Estimated by a model fitted to DFT

Crystal	Functional	Remark	Work of separation W_sep [J/m2]
hexagonal WC (101̄0)/cubic NaCl (110)	ML-estimated r2SCAN+rVV10	this method failed a lab check: work of separation	0.35